ML estimates for possibly hypothetical materials (not first-principles results)

We ran ML-HSE06 on KNaTeBr6 in P312 and found that its predicted energy gap is 3.29 eV.

When cubic K2NaMnH6 (potassium sodium manganese hydride) in Fm-3m is calculated with ML-HSE06, the predicted energy gap is 2.17 eV.

We ran ML-HSE06 on ScGa4N5 in Pmn21 and found that its predicted energy gap is 3.28 eV.

We ran ML-G0W0 with spin-orbit coupling on AsTeSe in P1 and found that its predicted energy gap is 0.94 eV.

We ran ML-GW (G0W0@r2SCAN) on rhombohedral RbAsF6 in R-3 and found that its predicted energy gap is 11.05 eV.

We ran ML-HSE06 on tetragonal BaY3SiBN2O6 in I4cm and found that its predicted energy gap is 4.17 eV.

We ran ML-HSE06 on monoclinic LiCoF4 (lithium cobalt fluoride) in P2_1/c and found that its predicted energy gap is 4.20 eV.

When K2Nb2As2S11 in P21/m is calculated with ML-HSE06, the predicted energy gap is 2.13 eV.

When K2IrBr4Cl2 in I4/mmm is calculated with ML-HSE06, the predicted energy gap is 0.64 eV.

We ran ML-HSE06+D3 on AuAlSiPo4 in I-4 and found that its predicted energy gap is 0.45 eV.

When tetragonal BaZnAsF in P4/nmm is calculated with ML-DD-RSH-CAM with spin-orbit coupling, the predicted energy gap is 1.21 eV.

We ran ML-HSE06 on tetragonal Sr2Ag4SnSi3 (strontium silver tin silicide) in P-4m2 and found that its predicted energy gap is 0.00 eV.

When hexagonal Ca-Al-Cu-Ni compound CaAl4Cu2Ni2 in P-62m is calculated with ML-HSE06, the predicted energy gap is 0.00 eV.

We ran ML-HSE06 on C11H9Br2N3O in P-1 and found that its predicted energy gap is 3.59 eV.

When Mn6Al3CoSi4Mo6 in R32 is calculated with ML-HSE06, the predicted energy gap is 0.00 eV.

We ran ML-HSE06 on Ce3ThAg8Cl18F6 in Cc and found that its predicted energy gap is 1.51 eV.